Machine-learning estimates, not calculations

Ti$_2$GaC (0001) deposited on SmRh (111) was studied in ML-predicted r²SCAN+rVV10, where its work of separation equals 3.75 J/m².

Within ML-predicted r²SCAN+rVV10, MgO (100) deposited on BaCu$_2$O$_2$ (001) is found to have a work of separation of 0.83 J/m².

Pm-3m RuAl(110) on Pm-3m YAg(110) was studied in ML-predicted r²SCAN+rVV10, where its work of separation equals 3.28 J/m².

Within ML-predicted r²SCAN+rVV10, Pm-3m Po(100) on Pm-3m LiTl(100) is found to have a work of separation of 1.42 J/m².

ScPt$_3$ (111) deposited on YP (100) was studied in ML-predicted r²SCAN+rVV10, where its work of separation equals 2.23 J/m².

CoSi$_2$ (111) deposited on Mn$_2$Au (103) was studied in ML-predicted r²SCAN+rVV10, where its work of separation equals 2.79 J/m².

Within ML-predicted r²SCAN+rVV10, Pt$_2$B (0001) deposited on Co$_2$FeAl (111) is found to have a work of separation of 4.18 J/m².

Within ML-predicted r²SCAN+rVV10, Al (100) deposited on TaP (101) is found to have a work of separation of 2.59 J/m².